Surrogate-model predictions

Within estimated r2SCAN+rVV10, Fd-3m LaRu2(110) on P-1 HfZrO4(001) [baddeleyite (001)] (remark: this method failed a lab check: work of separation) is found to have a work of separation of 2.06 J/m².
Within estimated r2SCAN+rVV10, CdP2(010) on top of rhombohedral Ga2O3(01-12) is found to have a work of separation of 0.79 J/m².
P63/mmc CuS(0001) on P-3m1 ZrS2(0001) was studied in estimated r2SCAN+rVV10 (remark: this method failed a lab check: work of separation), where its work of separation equals 1.13 J/m².
YPt3(110) on top of YbSi2(11-20) was studied in estimated r2SCAN+rVV10, where its work of separation equals 3.79 J/m².
Within estimated r2SCAN+rVV10, ZrH2(101) on top of V5Si3(101) is found to have a work of separation of 2.84 J/m².
Bi2Ir2O7(111) on top of Cd2GeAs4(100) was studied in estimated r2SCAN+rVV10 (remark: this method failed a lab check: work of separation), where its work of separation equals 1.54 J/m².
Within estimated r2SCAN+rVV10, SrPd5(0001) on top of Ta2C(0001) is found to have a work of separation of 5.46 J/m².
Ag2F(01-11) on top of YAg(110) was studied in estimated r2SCAN+rVV10, where its work of separation equals 3.11 J/m².
Bi2MgO6(100) on top of CsPbF3(100) was studied in estimated r2SCAN+rVV10, where its work of separation equals 0.62 J/m².
Within estimated r2SCAN+rVV10, TiAl3(112) on top of CuBr(110) (remark: this method failed a lab check: work of separation) is found to have a work of separation of 1.25 J/m².
Within estimated r2SCAN+rVV10, Fm-3m HfB12(100) on R-3c NaNO3(10-14) (remark: this method failed a lab check: work of separation) is found to have a work of separation of 0.82 J/m².
PrH2(111) on top of CaS(100) was studied in estimated r2SCAN+rVV10 (remark: this method failed a lab check: work of separation), where its work of separation equals 0.49 J/m².
NdCd(110) on top of cubic LaAlO3(110) was studied in estimated r2SCAN+rVV10 (remark: this method failed a lab check: work of separation), where its work of separation equals 1.89 J/m².
Within estimated r2SCAN+rVV10, YTaO4(010) on top of KI(110) is found to have a work of separation of 0.32 J/m².
Ge3N4(10-10) on top of PrOI(001) was studied in estimated r2SCAN+rVV10, where its work of separation equals 0.34 J/m².
Within estimated r2SCAN+rVV10, Fm-3m LaTe(100) on F-43m AlP(110) (remark: this method failed a lab check: work of separation) is found to have a work of separation of 0.8 J/m².